Estimates for ideal, clean interfaces

[ML-r2SCAN+rVV10] Fm-3m Au(110) on Cmcm HfGe2(001): work of separation = 2.16 J/m^2
[ML-r2SCAN+rVV10] Cu₃Au(111) on a Si-ended pentatungsten trisilicide (110) substrate (remark: this method has passed no lab check, and failed one on pairs that react): work of separation = 2.71 J/m^2